Estimates for ideal, clean interfaces

Calculations on the SnSe(100) (Pnma)/hexagonal CdS(10-10) interface with ML-predicted r2SCAN+rVV10 yield an ideal work of separation (W_sep) of 0.45 J m-2. Calculations on Pnnm CaCl2(110) on P21/c ZrO2(111) with ML-predicted r2SCAN+rVV10 yield an ideal work of separation (W_sep) of 0.55 J m-2. With ML-predicted r2SCAN+rVV10, we obtain for Ta(110) on top of Ta-terminated tungsten carbide-structured TaN(10−12) (remark: this method has passed no lab check, and failed one on pairs that react) a separation work of 4.18 J m-2. Calculations on the KNiF3(100)/SrHfO3(010) interface with ML-predicted r2SCAN+rVV10 yield an ideal work of separation (W_sep) of 2.3 J m-2. Calculations on I41/amd Mo2N(101) on F-43m CdS(110) with ML-predicted r2SCAN+rVV10 (remark: this method failed a lab check: work of separation) yield an ideal work of separation (W_sep) of 2.36 J m-2. With ML-predicted r2SCAN+rVV10, we obtain for Pm-3m VRh3(111) on I41/amd TaBO4(110) (remark: this method failed a lab check: work of separation) an ideal work of separation (W_sep) of 2 J m-2. With ML-predicted r2SCAN+rVV10, we obtain for the Cu3Ge(001)/PdHg(101) interface an ideal work of separation (W_sep) of 2.24 J m-2. With ML-predicted r2SCAN+rVV10, we obtain for the CeO2(110)/GaSb(110) interface an ideal work of separation (W_sep) of 0.47 J m-2.